amorphous S0.85Si0.12As0.03 / ML-DFT-HSE06 (remark: a learned potential made the glass) / predicted gap without tail states 3.3 eV
amorphous Mg0.64Si0.31Ta0.05O1.39 / ML-DFT-r2SCAN (remark: a learned potential made the glass) / predicted gap with tail states 4.1 eV
amorphous Se0.61S0.18Si0.15As0.06 / ML-r²SCAN+D3 (remark: a learned potential made the glass) / predicted gap without tail states 2.0 eV
amorphous Ga77Y15Sc8 oxide / ML-DFT-r2SCAN (remark: a learned potential made the glass) / predicted gap with tail states 3.4 eV
amorphous S0.75Si0.14Te0.11 / ML-r²SCAN+D3 (remark: a learned potential made the glass) / predicted gap without tail states 1.9 eV
amorphous S0.76Si0.15As0.09 / ML-r²SCAN+D3 (remark: a learned potential made the glass) / predicted gap without tail states 2.5 eV
amorphous Te0.46Ge0.21As0.17Si0.16 / ML-DFT-HSE06 (remark: a learned potential made the glass) / predicted gap without tail states 1.5 eV
amorphous Al48Si45Ti7 oxide / ML-DFT-HSE06 (remark: a learned potential made the glass) / predicted gap with tail states 4.6 eV
amorphous Se0.53Ge0.16Si0.16As0.15 / ML-r²SCAN+D3 (remark: a learned potential made the glass) / predicted gap without tail states 1.8 eV
amorphous Ti66Sr18As16 oxide / ML-DFT-HSE06 (remark: a learned potential made the glass) / predicted gap with tail states 4.2 eV
amorphous Ge0.4Se0.28Te0.2Sb0.06Si0.06 / ML-r²SCAN+D3 (remark: a learned potential made the glass) / predicted gap without tail states 1.2 eV
amorphous S34Si18Te48 / ML-r²SCAN+D3 (remark: a learned potential made the glass) / predicted gap without tail states 1.4 eV
amorphous Ge0.79Ta0.18Y0.03O2.08 / ML-DFT-r2SCAN (remark: a learned potential made the glass) / predicted gap with tail states 3.8 eV
amorphous Si0.51Mg0.44Ti0.05O1.56 / ML-DFT-HSE06 (remark: a learned potential made the glass) / predicted gap with tail states 4.7 eV
amorphous Si55Ta33Al12 oxynitride with 17% N / ML-DFT-HSE06 (remark: a learned potential made the glass) / predicted gap with tail states 3.8 eV
amorphous La0.46Al0.39Si0.15O1.57 / ML-DFT-HSE06 (remark: a learned potential made the glass) / predicted gap with tail states 5.3 eV
amorphous Si0.61La0.21Sr0.13Ti0.05O1.76 / ML-DFT-HSE06 (remark: a learned potential made the glass) / predicted gap with tail states 5.2 eV
amorphous Se0.52Te0.29Si0.12As0.07 / ML-r²SCAN+D3 (remark: a learned potential made the glass) / predicted gap without tail states 1.4 eV
amorphous Si0.4Al0.38Sr0.22O1.59 / ML-DFT-HSE06 (remark: a learned potential made the glass) / predicted gap with tail states 5.4 eV
amorphous aluminum silicon scandium oxynitride (Al0.48Si0.33Sc0.19O1.15N0.343) / ML-DFT-HSE06 (remark: a learned potential made the glass) / predicted gap with tail states 4.4 eV
amorphous Ge0.45Ta0.28Al0.27O2 / ML-DFT-r2SCAN (remark: a learned potential made the glass) / predicted gap with tail states 3.8 eV
amorphous Sb23As64Si13 / ML-DFT-HSE06 (remark: a learned potential made the glass) / predicted gap without tail states 1.5 eV
amorphous Ta0.42Si0.3Al0.28O2.07 / ML-DFT-HSE06 (remark: a learned potential made the glass) / predicted gap with tail states 4.9 eV
amorphous silicon scandium lanthanum oxynitride (Si0.72Sc0.15La0.13O1.196N0.442) / ML-DFT-HSE06 (remark: a learned potential made the glass) / predicted gap with tail states 4.5 eV
amorphous Si43Sr39Al18 oxide / ML-DFT-r2SCAN (remark: a learned potential made the glass) / predicted gap with tail states 4.3 eV
amorphous Se0.63Ge0.2S0.17 / ML-r²SCAN+D3 (remark: a learned potential made the glass) / predicted gap without tail states 1.9 eV
amorphous Se0.41Te0.36Ge0.23 / ML-r²SCAN+D3 (remark: a learned potential made the glass) / predicted gap without tail states 1.3 eV
amorphous Se0.8Ge0.13Sb0.07 / ML-r²SCAN+D3 (remark: a learned potential made the glass) / predicted gap without tail states 1.6 eV
amorphous La50Si38Ta12 oxide / ML-DFT-r2SCAN (remark: a learned potential made the glass) / predicted gap with tail states 4.3 eV
amorphous Ti0.54Si0.38Sc0.08O1.96 / ML-DFT-HSE06 (remark: a learned potential made the glass) / predicted gap with tail states 4.3 eV
amorphous S0.35Se0.29Sb0.22Si0.14 / ML-r²SCAN+D3 (remark: a learned potential made the glass) / predicted gap without tail states 2.0 eV
amorphous silicon strontium aluminum oxynitride (Si0.53Sr0.3Al0.17O0.965N0.433) / ML-DFT-r2SCAN (remark: a learned potential made the glass) / predicted gap with tail states 3.3 eV